Properties predicted by machine learning for known or invented materials

Within ML-HSE, Cl on S's site in CaS [Fm-3m] (remark: further charges may be stable) is found to have a trap level E_t − E_v (+/0) of 3.41 eV.

Bi_Sn in tetragonal magnesium tin nitride (MgSnN2) [No. 122] was studied in ML-r²SCAN with HSE06 band edges (remark: further charges may be stable), where its trap level E_t − E_v (+/0) equals 1.97 eV.

N on Se's site in K2Se [Fm-3m] was studied in ML-HSE (remark: further charges may be stable), where its trap level E_t − E_v (+/0) equals 1.16 eV.

C_P in trigonal barium magnesium phosphide (BaMg2P2) [No. 164] was studied in ML-r²SCAN+rVV10 with HSE06 band edges (remark: further charges may be stable), where its trap level E_t − E_v (+/0) equals 0.20 eV.

Cl_S in monoclinic LiAg4Te4Au3S12 [No. 11] was studied in ML-HSE (remark: further charges may be stable), where its trap level E_t − E_v (+/0) equals 0.70 eV.

F_Al in alpha-AlCaBaF7 was studied in ML-r²SCAN+rVV10 with HSE06 band edges (remark: further charges may be stable), where its trap level E_t − E_v (+/0) equals 1.82 eV.

Within ML-HSE, O on Sb's site in Sr2BeSb2 [P42/mcm] (remark: further charges may be stable) is found to have a trap level E_t − E_v (+/0) of 0.56 eV.

Vac_O in orthorhombic Sn2CO3 [No. 62] was studied in ML-r²SCAN with HSE06 band edges (remark: further charges may be stable), where its trap level E_t − E_v (+/0) equals 0.85 eV.

Within ML-HSE, substitutional vanadium on the Ti site in tetragonal TiSiO4 [No. 141] (remark: further charges may be stable) is found to have a trap level E_t − E_v (+/0) of 1.56 eV.

Within ML-r²SCAN with HSE06 band edges, F vacancy in BaCa2GaO4F [I4/mcm] (remark: further charges may be stable) is found to have a trap level E_t − E_v (+/0) of 3.86 eV.

Within ML-r²SCAN with HSE06 band edges, Vac_O in orthorhombic sodium platinum oxide (Na2PtO3) [No. 70] (remark: further charges may be stable) is found to have a trap level E_t − E_v (+/0) of 0.87 eV.

Within ML-HSE, H_i in orthorhombic gallium tantalum oxide (GaTaO4) [No. 63] (remark: further charges may be stable) is found to have a trap level E_t − E_v (+/0) of 4.47 eV.

As_Ge in tetragonal GeS2 [No. 142] was studied in ML-r²SCAN+rVV10 with HSE06 band edges (remark: further charges may be stable), where its trap level E_t − E_v (+/0) equals 1.74 eV.

Within ML-r²SCAN+rVV10 with HSE06 band edges, Se vacancy in Ba2P2Se6 [P21/c] (remark: further charges may be stable) is found to have a trap level E_t − E_v (+/0) of 0.30 eV.

Within ML-r²SCAN with HSE06 band edges, Pd on Zn's site in Zn4SeS3 [R3m] (remark: further charges may be stable) is found to have a trap level E_t − E_v (+/0) of 0.23 eV.

Within ML-HSE, Sr on K's site in K3Na3As2 [R-3m] (remark: further charges may be stable) is found to have a trap level E_t − E_v (+/0) of 1.05 eV.

N on O's site in H32C20S3O [Cc] was studied in ML-HSE (remark: further charges may be stable), where its trap level E_t − E_v (+/0) equals 0.05 eV.

S_P in rhombohedral ordered InAs0.5P0.5 [No. 160] was studied in ML-r²SCAN+rVV10 with HSE06 band edges (remark: further charges may be stable), where its trap level E_t − E_v (+/0) equals 0.83 eV.

Within ML-r²SCAN+rVV10 with HSE06 band edges, In on Cd's site in Cd4SeS3 [Pmn21] (remark: further charges may be stable) is found to have a trap level E_t − E_v (+/0) of 2.00 eV.

Within ML-r²SCAN+rVV10 with HSE06 band edges, Al on Mg's site in MgHg2O3 [Imm2] (remark: further charges may be stable) is found to have a trap level E_t − E_v (+/0) of 0.92 eV.

Within ML-DD-RSH-CAM, H_i in tetragonal indium molybdenum oxide (In2MoO6) [No. 136] (remark: further charges may be stable) is found to have a trap level E_t − E_v (+/0) of 2.65 eV.

Interstitial Ta in Sc3TaIn2O10 [C2] was studied in ML-DD-RSH-CAM (remark: further charges may be stable), where its trap level E_t − E_v (+/0) equals 5.30 eV.

Ba_Cd in cubic cadmium sulfide (CdS) [No. 216] was studied in ML-HSE (remark: further charges may be stable), where its trap level E_t − E_v (+/0) equals 0.13 eV.

S_O in orthorhombic strontium zinc oxide (Sr2ZnO3) [No. 62] was studied in ML-r²SCAN with HSE06 band edges (remark: further charges may be stable), where its trap level E_t − E_v (+/0) equals 0.75 eV.

Within ML-r²SCAN with HSE06 band edges, F on O's site in AgNO3 [R3c] (remark: further charges may be stable) is found to have a trap level E_t − E_v (+/0) of 0.94 eV.

Vac_Bi in orthorhombic Cs-Sn-Bi compound CsSnBi [No. 62] was studied in ML-HSE (remark: further charges may be stable), where its trap level E_t − E_v (+/0) equals 0.80 eV.

Within ML-HSE, O_F in triclinic BaSb2F12 [No. 2] (remark: further charges may be stable) is found to have a trap level E_t − E_v (+/0) of 1.59 eV.

W on Ta's site in Ta2Ni3S8 [Pbam] was studied in ML-r²SCAN with HSE06 band edges (remark: further charges may be stable), where its trap level E_t − E_v (+/0) equals 0.94 eV.

Within ML-DD-RSH-CAM, Vac_O in rhombohedral Tl4AsNb3O12 [No. 146] (remark: further charges may be stable) is found to have a trap level E_t − E_v (+/0) of 3.24 eV.

Cu_Ga in chalcopyrite Ga0.5Al0.5N was studied in ML-r²SCAN with HSE06 band edges (remark: further charges may be stable), where its trap level E_t − E_v (+/0) equals 0.82 eV.

Within ML-HSE, F_O in triclinic C6H4CsVO3 [No. 2] (remark: further charges may be stable) is found to have a trap level E_t − E_v (+/0) of 1.63 eV.

Zr_Sc in monoclinic ordered Sc0.25Ga0.75N [No. 8] was studied in ML-r²SCAN with HSE06 band edges (remark: further charges may be stable), where its trap level E_t − E_v (+/0) equals 3.35 eV.